Surrogate-model predictions

crystal & symmetry & case & theory & remark & result \\
\hline
monoclinic HfO2 & P21/c & P on Hf's site next to a vacancy of O & surrogate HSE06 & shallow levels aren't counted & E(-2/-3) - E_VBM 5.04 eV \\
hafnon (hafnium orthosilicate) & - & Y_{Si}-P_{O} associate & estimated HSE06 & shallow levels aren't counted & E(+6/+4) - E_VBM 0.95 eV \\
4H-SiC & - & Mn on C's site next to P on Si's site & ML-estimated HSE06 & shallow levels aren't counted & E(+1/0) - E_VBM 1.52 eV \\
α-Al2O3 & R-3c & Fe on Al's site next to interstitial Fe & ML-predicted HSE06 & shallow levels aren't counted & E(+1/0) - E_VBM 3.95 eV \\
cubic indium(III) oxide & - & Te_{O}-Na_{In} associate & ML-HSE06 & shallow levels aren't counted & E(0/-2) - E_VBM 2.3 eV \\
beta-gallium(III) oxide & - & F_{i}-Vac_{Ga} associate & ML-estimated HSE06 & shallow levels aren't counted & E(0/-2) - E_VBM 1.99 eV \\
quartz (silicon dioxide) & P3221 & N_{i}-F_{O} associate & ML-predicted HSE06 & shallow levels aren't counted & E(+3/+2) - E_VBM 0.09 eV \\
C & Fd-3m & In on C's site next to interstitial F & surrogate HSE06 & shallow levels aren't counted & E(0/-1) - E_VBM 1.94 eV \\
α-gallium(III) nitride & - & Ni_{i}-C_{Ga} associate & ML-HSE06 & shallow levels aren't counted & E(+3/+2) - E_VBM 0.41 eV \\
α-germanium & - & Cu_{i}-As_{Ge} associate & ML-HSE06 & shallow levels aren't counted & E(+2/0) - E_VBM 0.55 eV \\
fluorite calcium fluoride & - & Ni_{i}-Vac_{Ca} associate & ML-predicted HSE06 & shallow levels aren't counted & E(+2/+1) - E_VBM 1.22 eV \\
2H-tungsten diselenide & - & Li_{i}-Cl_{i} associate & ML-estimated HSE06 & shallow levels aren't counted & E(+1/0) - E_VBM 0.89 eV \\
monoclinic ZrO2 & P21/c & Sb on Zr's site next to W on Zr's site & ML-estimated HSE06 & shallow levels aren't counted & E(+1/0) - E_VBM 3.36 eV \\
β-silicon nitride & - & In_{Si}-Cd_{Si} associate & estimated HSE06 & shallow levels aren't counted & E(-1/-2) - E_VBM 1.47 eV \\
2H-molybdenum disulphide & - & Be_{i}-Vac_{Mo} associate & ML-predicted HSE06 & shallow levels aren't counted & E(0/-1) - E_VBM 0.64 eV \\
cassiterite (stannic oxide) & - & C_{i}-Be_{Sn} associate & ML-predicted HSE06 & shallow levels aren't counted & E(+3/+2) - E_VBM 0.01 eV \\
MgO (magnesia) & Fm-3m & Ti_{Mg}-C_{O} associate & surrogate HSE06 & shallow levels aren't counted & E(+1/0) - E_VBM 2.86 eV \\
ordered Hf0.5Zr0.5O2 & Pc & Vac_{Hf}-La_{Hf} associate, long-range-ordered alloy & estimated HSE06 & shallow levels aren't counted & E(0/-1) - E_VBM 1.09 eV \\
diamond cubic Si & Fd-3m & S on Si's site next to interstitial Fe & surrogate HSE06 & shallow levels aren't counted & E(+1/0) - E_VBM 0.68 eV \\
zinc-blende SiGe & F-43m & Bi on Si's site next to interstitial Cr, an ordered alloy & ML-HSE06 & shallow levels aren't counted & E(+1/0) - E_VBM 0.9 eV \\
BN & F-43m & Cd on B's site next to S on N's site & ML-estimated HSE06 & shallow levels aren't counted & E(+1/0) - E_VBM 0.75 eV \\
Si2N2O (disilicon dinitride oxide) & Cmc21 & Cl_{i}-Mg_{Si} associate & surrogate HSE06 & shallow levels aren't counted & E(+2/+1) - E_VBM 0.01 eV \\
w-aluminum nitride & - & Be_{i}-Zr_{Al} associate & surrogate HSE06 & shallow levels aren't counted & E(+1/0) - E_VBM 4.37 eV \\
InGaZnO4 (IGZO) & P2/m & vanadium interstitial defect paired with an O interstitial, long-range-ordered alloy & estimated HSE06 & shallow levels aren't counted & E(+3/+1) - E_VBM 1.37 eV \\
cubic yttria & Ia-3 & Ni_{i}-Hf_{Y} associate & estimated HSE06 & shallow levels aren't counted & E(+3/+2) - E_VBM 1.64 eV \\
zinc-blende gallium(III) arsenide & - & S_{As}-F_{As} associate & ML-estimated HSE06 & shallow levels aren't counted & E(+1/-1) - E_VBM 1.03 eV \\
tungstenite (tungsten disulphide) & P63/mmc & Ta_{W}-Al_{W} associate & estimated HSE06 & shallow levels aren't counted & E(-2/-3) - E_VBM 1.01 eV \\
alpha-SnO & P4/nmm & Ba on Sn's site next to K on Sn's site & ML-predicted HSE06 & shallow levels aren't counted & E(0/-1) - E_VBM 0.26 eV \\
hexagonal germania & - & O_{i}-Br_{O} associate & ML-predicted HSE06 & shallow levels aren't counted & E(+1/0) - E_VBM 2.41 eV \\